Formula; Space group; Case; Theory; E_vac − E_VBM [eV]
MoAl2O6 (010); Pbcn, No. 60; -; ML-r²SCAN+rVV10; 7.6
Li2Se; Fm-3m; (111) surface; ML-r²SCAN+rVV10; 4.7
ZnLa6Ba2O12 (111); C2/m, No. 12; -; ML-r²SCAN; 4.5
TlSbTe2 (10-14); R-3m, No. 166; -; ML-r²SCAN; 4.6
ScLaTe3 (001); Pnma, No. 62; -; ML-r²SCAN; 5.1
Y2(SO4)3; Pbcn; (110) surface; ML-r²SCAN; 7.6
CsClF4; I4/mcm; (100) surface; ML-r²SCAN; 7.4
Nb2SrBa3O9 (10-12); P-3m1, No. 164; -; ML-r²SCAN; 5.2
Pb3B2O6 (001); C2/m, No. 12; -; ML-r²SCAN+rVV10; 5.2
MoGa6O12 (0001); R-3, No. 148; -; ML-r²SCAN+rVV10; 7.6
TiNiMgO4 (110); Imma, No. 74; -; ML-r²SCAN; 5.1
SO2; P42/mbc; (201) surface; ML-r²SCAN; 8.0
Al2GeSe (201); P-4m2, No. 115; -; ML-r²SCAN+rVV10; 5.1
BeZn3Te4 (102); I-42m, No. 121; -; ML-r²SCAN+rVV10; 5.5
GdGe26Si26Bi; R3m; (0001) surface; ML-r²SCAN+rVV10; 4.6
Y2CaO4 (001); Pnma, No. 62; -; ML-r²SCAN+rVV10; 6.0